ML-r2SCANh gives In1 Se3 Y1 (P-1, No. 2) a predicted band-gap energy of 2.28 eV. ML-r²SCAN predicts that Ga2 O6 Sr1 Zr1 (P-1, No. 2) has a predicted band-gap energy of 4.23 eV. ML-r2SCAN+U predicts that Ta2Ti2Cu4TcO16 (Cm) has a predicted band-gap energy of 0.26 eV. ML-r2SCAN+rVV10 gives Br7 Li3 Pb2 (Cm, No. 8) a predicted band-gap energy of 3.39 eV. ML-r2SCAN+rVV10 gives Cs3 In1 Mg1 Sn3 (Pm, No. 6) a predicted band-gap energy of 0.87 eV. ML-r2SCAN+rVV10 gives Cu2 Ni1 Sn1 Te4 (I-42m, No. 121) a predicted band-gap energy of 0.00 eV. ML-r2SCAN+rVV10 predicts that Ag2CdSiTe3S (Cm) has a predicted band-gap energy of 0.75 eV. ML-r²SCAN gives SrAg2Al (Pnma) a predicted band-gap energy of 0.00 eV. ML-r²SCAN predicts that Ga3Sn2Pt8 (Cmcm) has a predicted band-gap energy of 0.00 eV. ML-r²SCAN predicts that Ag18 Fe6 Pt29 Sn6 (P-4m2, No. 115) has a predicted band-gap energy of 0.00 eV. ML-r2SCAN+rVV10 predicts that ordered LiI0.5Br0.5 (Cm, No. 8) has a predicted band-gap energy of 4.89 eV. ML-r2SCAN+rVV10 predicts that La2 Sn1 Te4 (C2/m, No. 12) has a predicted band-gap energy of 0.91 eV. ML-r2SCAN+U predicts that As1 F6 Fr2 Na1 (R3c, No. 161) has a predicted band-gap energy of 5.32 eV. ML-r²SCAN predicts that C2 Mn2 Th1 (I4/mmm, No. 139) has a predicted band-gap energy of 0.00 eV. ML-r2SCANh gives Ir3 Si7 (Im-3m, No. 229) a predicted band-gap energy of 0.00 eV. ML-r2SCANh predicts that Ca1 Hf1 Se6 Y2 (C2, No. 5) has a predicted band-gap energy of 2.25 eV.